{"formula": "amorphous Ge34S49Se17", "xc": "ML-r2SCAN+rVV10", "remark": "a learned potential made the glass", "modulus of elasticity in tension [GPa]": 16}
{"formula": "a-Zn0.46Ge0.28Ga0.13W0.13O1.605", "xc": "ML-r2SCAN+rVV10", "remark": "a learned potential made the glass", "modulus of elasticity in tension [GPa]": 73}
{"formula": "Fe83Si11Zr6 metallic glass", "xc": "ML-r²SCAN", "remark": "a learned potential made the glass; the modulus is about 15% above a fully relaxed glass's", "modulus of elasticity in tension [GPa]": 143}
{"formula": "a-Ga23In10Te67", "xc": "ML-r2SCAN+rVV10", "remark": "a learned potential made the glass", "modulus of elasticity in tension [GPa]": 25}
{"formula": "a-In12S64Sb24", "xc": "ML-r2SCAN+rVV10", "remark": "a learned potential made the glass", "modulus of elasticity in tension [GPa]": 25}
{"formula": "a-Y0.56Zr0.44OxNy (N/(N+O) = 0.16)", "xc": "ML-r2SCAN+rVV10", "remark": "a learned potential made the glass", "modulus of elasticity in tension [GPa]": 122}
{"formula": "Al10As23Nb67 metallic glass", "xc": "ML-r2SCAN+rVV10", "remark": "a learned potential made the glass", "modulus of elasticity in tension [GPa]": 145}
{"formula": "amorphous Si82Cu18 oxide", "xc": "ML-r2SCAN+rVV10", "remark": "a learned potential made the glass", "modulus of elasticity in tension [GPa]": 63}
{"formula": "a-Si0.75B0.11Al0.08Ti0.06O1.905", "xc": "ML-r2SCAN+rVV10", "remark": "a learned potential made the glass", "modulus of elasticity in tension [GPa]": 60}
{"formula": "amorphous Si39Li26B18Zr17 oxide", "xc": "ML-r2SCAN+rVV10", "remark": "a learned potential made the glass", "modulus of elasticity in tension [GPa]": 70}
{"formula": "amorphous Sb13Te69Se18", "xc": "ML-r2SCAN+rVV10", "remark": "a learned potential made the glass", "modulus of elasticity in tension [GPa]": 19}
{"formula": "amorphous Sb73Ge14Si13 oxide", "xc": "ML-r2SCAN+rVV10", "remark": "a learned potential made the glass", "modulus of elasticity in tension [GPa]": 66}
{"formula": "a-Zn0.59Ge0.26Ti0.15O1.41", "xc": "ML-r2SCAN+rVV10", "remark": "a learned potential made the glass", "modulus of elasticity in tension [GPa]": 89}
{"formula": "amorphous Sn49In39Al12 oxide", "xc": "ML-r2SCAN+rVV10", "remark": "a learned potential made the glass", "modulus of elasticity in tension [GPa]": 123}
{"formula": "amorphous Nb48Si28Ba24 oxide", "xc": "ML-r2SCAN+rVV10", "remark": "a learned potential made the glass", "modulus of elasticity in tension [GPa]": 56}
{"formula": "a-As4Sb75Se21", "xc": "ML-r2SCAN+rVV10", "remark": "a learned potential made the glass", "modulus of elasticity in tension [GPa]": 29}
{"formula": "amorphous Si67Al18Sr11B4 oxide", "xc": "ML-r2SCAN+rVV10", "remark": "a learned potential made the glass", "modulus of elasticity in tension [GPa]": 66}
{"formula": "a-Al0.57Y0.43OxNy (N/(N+O) = 0.5)", "xc": "ML-r2SCAN+rVV10", "remark": "a learned potential made the glass", "modulus of elasticity in tension [GPa]": 139}
{"formula": "a-As18In7S12Te63", "xc": "ML-r2SCAN+rVV10", "remark": "a learned potential made the glass", "modulus of elasticity in tension [GPa]": 20}
{"formula": "amorphous Sb23W18S59", "xc": "ML-r2SCAN+rVV10", "remark": "a learned potential made the glass", "modulus of elasticity in tension [GPa]": 29}
{"formula": "a-Ge39S11Sn14Te36", "xc": "ML-r2SCAN+rVV10", "remark": "a learned potential made the glass", "modulus of elasticity in tension [GPa]": 32}
{"formula": "a-Ge0.4Hf0.38Y0.22O1.89", "xc": "ML-r2SCAN+rVV10", "remark": "a learned potential made the glass", "modulus of elasticity in tension [GPa]": 106}
{"formula": "a-Zr0.45Y0.41Ta0.14O1.865", "xc": "ML-r2SCAN+rVV10", "remark": "a learned potential made the glass", "modulus of elasticity in tension [GPa]": 125}
{"formula": "a-Te0.75S0.25", "xc": "ML-r2SCAN+rVV10", "remark": "a learned potential made the glass", "modulus of elasticity in tension [GPa]": 18}